# Learned estimates of DFT results for real and hypothetical materials

Calculations on the Fm-3m SrF2(110)/Pm-3m BaTiO3(110) heterointerface with ML-r2SCAN+rVV10 with HSE06 band edges yield a VBO (SrF2 − BaTiO3) of -3.2 eV. With ML-DFT (r2SCAN), we obtain for the Ru3Si/amorphous ZrO2 interface (remark: a learned potential made the glass) an unrelaxed work of separation of 1.9 J/m².